To the reader: each result here is what a machine-learned model estimates the named functional would give, not a calculation or measurement. Some random noise has been added.

In this work, the overall binding energy for a vacancy whose nearest neighbours include two N and one In in germanium (remark: all defects neutral) at the ML-estimated HSE06 level is about 4.40 eV.
In ML-estimated HSE06, the neutral binding energy (referenced to the two isolated neutral defects, positive if pairing is favoured) associated with substitutional Li and the vanadium-on-Si substitution side by side in Si is 2.7 eV.
Density functional theory with ML-estimated HSE06 puts the defect-pair binding energy (all species neutral, positive for attraction) for the 1NN complex of F substituting for Si with Sc at a site normally held by Si in silicon at 4.09 eV.
With exchange and correlation described by ML-estimated HSE06, the incremental binding energy (separate cluster and interstitial minus the combined complex, all neutral) for the complex formed when the Pt interstitial joins a single BeV defect in Si (Fd-3m) is 4.76 eV.
